At the ML-r²SCAN level, the (101) surface of Nb2O5 [Pnma] shows a surface energy of 0.6 J/m².

At the ML-r²SCAN with HSE06 band edges level, AlGaN₂ (0001̄) with a PdSn overlayer (remark: this method failed a lab check) shows an electron barrier of 2.6 eV.

According to ML-r²SCAN+rVV10, a neutral vacant Ag site in AgMg₂BS₄ [Pmn2₁] (μ_Ag at the Ag-rich limit) has a defect formation energy of 1.4 eV.

According to ML-r²SCAN, Sr2TiTaN4 [P2/m] has a predicted band gap of 0.0 eV.

According to ML-r²SCAN, Ag₄Si₂SeS₅ [P1] has a bulk modulus of 53 GPa.

At the ML-HSE06 with spin-orbit coupling where it matters, averaged at 300 K, over all directions level, V₂ZnHg₂Au₄Se₃S₆ [Cm] shows a mean hole mass in HSE06 of 0.9 mₑ.

At the ML-r²SCAN+rVV10 level, NbVO₅ [Pnma] shows a shear modulus of 44 GPa.

According to ML-r²SCAN, NaLi₂PbSn(110) [P4/nmm] has a surface energy of 0.4 J/m².

According to an ML model of a dielectric-dependent hybrid with spin–orbit coupling, BiScO₃/Sr₀.₅Ca₀.₅TiO₃, strained to SrTiO₃ (001) (remark: this method failed a lab check) has a hole barrier from the first layer into the second of 0.8 eV.

At the ML-r²SCAN level, melt-quenched amorphous Se₀.₄₆Ge₀.₃₁Te₀.₂₃ (remark: a learned potential made the glass) shows a static dielectric constant of 12.

According to ML-r²SCAN, Mg₄GeP₈(101) [I4₁/a] has an ionization potential of 4.6 eV.

According to ML-r²SCAN+rVV10 with HSE06 band edges, hexagonal LaGa₂ (101̄1) on top of spinel ZnCr₂O₄ (111) (remark: this method failed a lab check) has an electron barrier of 1.7 eV.